Every entry in this file is a machine-learned estimate of what the listed functional would return, not a calculated or measured result. Some random noise has been added.

For amorphous TiO2 on Si(001) with a single O interstitial at the interface (remark: an idealized interface; a learned potential made the glass), ML-r2SCAN gives the best-site segregation energy as -1.2 eV.
[ML-r2SCAN] The segregation energy per dopant atom for the Na_i defect at an interface site in the Sr/Si(001) stack (remark: an idealized interface) is about -1.0 eV.
Note on the Ir2Si/Si(111) heterointerface hosting Ga substituting for Si (remark: an idealized interface): minimum segregation energy (interface minus semiconductor interior, at the most favourable site) with ML-r2SCAN is about -0.1 eV.
Checked the ML-r2SCAN segregation energy (minimum dopant energy over interface sites minus its energy within the semiconductor) for a single B atom replacing Si at the interface that Si(001) forms with ZrW2 (remark: an idealized interface) and got -0.9 eV.
The ML-r2SCAN prediction for the segregation energy per dopant atom of an extra vanadium atom between lattice sites at the boundary between Ge(001) and a film of TiSi2 (remark: an idealized interface) is -3.0 eV.
The ML-r2SCAN functional places the interfacial segregation energy for TaGe2 on Si(001) with interstitial Na at the interface (remark: an idealized interface) at -1.0 eV.
Within ML-r2SCAN, the dopant segregation energy for the Cr interstitial where Mg meets SiGe(110) (remark: an idealized interface) comes to -1.1 eV.
Turning to the amorphous Hf0.7Al0.3O1.59N0.18/SiGe(001) heterointerface hosting Fe at an interstitial site (remark: an idealized interface; a learned potential made the glass), the ML-r2SCAN interface segregation energy amounts to about 0.1 eV.
ML-r2SCAN | a single Zr interstitial sitting between the Ir (fcc) film and the Si(111) surface (remark: an idealized interface) | dopant segregation energy | -2.8 eV
As for Al occupying one Ge site at the interface between Mo3Ge (A15) and Ge(111) (remark: an idealized interface), the segregation energy (final minus initial energy as the dopant leaves the semiconductor interior for the best interface site) with ML-r2SCAN comes out at -0.78 eV.
The short answer is that the ML-r2SCAN interface segregation energy for Sn on a host lattice site at the interface between Ni3Ge and Si(111) (remark: an idealized interface) is -0.3 eV.
In the case of S on a host lattice site at the junction of RhSi and Ge(110) (remark: an idealized interface), the dopant segregation energy from ML-r2SCAN is about -2.2 eV.
The value we adopt for the ML-r2SCAN bulk-to-interface segregation energy of an extra Ni atom between lattice sites at the boundary between Si(110) and a film of Zr5Ge3 (Mn5Si3 type) (remark: an idealized interface) is -2.0 eV.
ML-r2SCAN | Be at a site normally held by Si sitting between the RhSi film and the Si(001) surface (remark: an idealized interface) | interfacial segregation energy (energy at the preferred interface site, taking the semiconductor interior as zero) | -1.56 eV
With exchange and correlation described by ML-r2SCAN, the energy of segregation (dopant at the optimal interface site minus dopant in the semiconductor) for the Sr5Si3 (relaxed from COD 8101453)/SiGe(001) interface with Ga substituting for Si (remark: an idealized interface) is -1.0 eV.
For the interfacial segregation energy (energy at the preferred interface site, taking the semiconductor interior as zero) of the amorphous Al2Hf2O7/Si(001) interface with a substitutional Sn atom (remark: an idealized interface; a learned potential made the glass), ML-r2SCAN yields -0.18 eV.
With the ML-r2SCAN functional, the best-site segregation energy (interface minus semiconductor interior) for the RhGa/Si(111) heterointerface hosting Sb on a host lattice site (remark: an idealized interface) works out to about -1.4 eV.
The table lists the ML-r2SCAN dopant segregation energy (best interface site relative to the semiconductor interior, negative if the interface is preferred) for the IrO2 (rutile type)/Si(110) interface with an interstitial Zr atom (remark: an idealized interface) as -3.5 eV.
